Machine-learning estimates for real and hypothetical materials (not calculations):

Compound	Space group	System	Functional	Remark	Result
barium cerium thorium phosphide (Ba2CeThP4)	P2/m	-	ML-r²SCAN+rVV10	-	effective hole mass 0.68 m_0
Cd5OTe4	C2/m	-	ML-r2SCAN meta-GGA	-	static dielectric constant ε_0 21.2
BaCrReO6	P312	-	ML-r2SCAN meta-GGA	without LO-TO splitting	ω_max(Γ) 783 cm-1
melt-quenched amorphous Ge0.15Se0.77S0.08	-	-	ML-r²SCAN+rVV10	a learned potential made the glass	formation energy per atom -0.04 eV/atom
YGe8O	P-1	temperature: 300	ML-r2SCAN meta-GGA	-	directionally averaged lattice thermal conductivity κ_l at 300 K for a monoisotopic composition (Peierls–Boltzmann equation, r2SCAN) 12.2 W/m-K
barium hafnium sulfide (Ba3HfS5)	I4/mcm	-	ML-HSE06 hybrid DFT	-	estimated bandgap 2.48 eV
melt-quenched amorphous In0.04Sb0.15Te0.81	-	-	ML-r²SCAN+rVV10	a learned potential made the glass	formation energy per atom 0.04 eV/atom
Ca2(BO3)Cl	P2_1/c	(110)-oriented surface, from the bulk band edges	ML-r2SCAN meta-GGA	-	valence band maximum below the vacuum level 6.03 eV
Cs4Ti4O9F3	P-1	-	ML-r2SCAN meta-GGA	-	ion-clamped dielectric constant (r²SCAN) 3.21
fcc Cu(100)/rutile CoF2(100)	-	-	ML-r²SCAN+rVV10 with HSE06 band edges	this method failed a lab check	Schottky barrier Φ_n 2.50 eV
YCu5 on c-BN(110)	-	-	ML-r²SCAN with HSE06 band edges	this method failed a lab check	Schottky barrier Φ_n 2.56 eV
Zr3MnSb2Ru3F36	P1	-	ML-HSE06 with spin-orbit coupling where it matters, over all directions	-	electron effective mass 22.2 m_0